# Approximate values from a learned model for materials that may not exist (not first-principles results)

[ML-r2SCAN+rVV10] TmInH₄C₂N₁₀ (space group No. 160): ΔHf = -0.29 eV/atom
[ML-r²SCAN] sodium tetrachlorocobaltate(II) (Na₂CoCl₄) (space group No. 62): ε_inf = 2.56
[ML-r²SCAN] face-centered cubic gold, Ru at infinite dilution: solution enthalpy referenced to the pure solute element = 1.41 eV
[ML-HSE06] SnZnAg₂SeS₃ (space group No. 8): predicted electronic band gap = 1.14 eV
[ML-r²SCAN] ZrW2Si4 (space group Immm): unscreened plasma frequency = 3.36 eV
[ML-HSE06] cadmium germanium diphosphide (CdGeP₂) (space group No. 122), P_Cd (remark: further charges may be stable): (0/+1) defect level above the top of the valence band = 0.92 eV
[ML-r2SCAN+rVV10] IrFeSb₄C₆O₆F₂₆ (space group No. 1): average electron effective mass = 41 m_0
[ML-r2SCAN with HSE06 band edges] ScIr/InAlAs₂ (110) contact (remark: this method failed a lab check): n-SBH = 0.39 eV
[ML-r2SCAN+rVV10] Ag₃TeSe₃Cl (space group No. 160): average electron effective mass = 0.38 m_0
[ML-r²SCAN] Zr₇Ba₂O₁₆ (space group No. 148): average electron effective mass = 3.3 m_0
[ML-r²SCAN] W2Al2C (space group P63/mmc): room-temperature resistivity = 19.7 uOhm cm
[ML-r2SCAN, quasi-harmonic to first order] Y₃Te₄ (space group No. 220): average linear CTE at 300 K (r2SCAN) = 20.8 ppm/K